ML-r²SCAN gives the (2 0 -1) face of N4Zr3 (C2/m) (from the bulk band edges) an ionization potential (IP) of 5.49 eV.

ML-r²SCAN+rVV10 predicts that the (0 1 0) face of O2SY2 (Immm) (from the bulk band edges) has an ionization potential (IP) of 5.66 eV.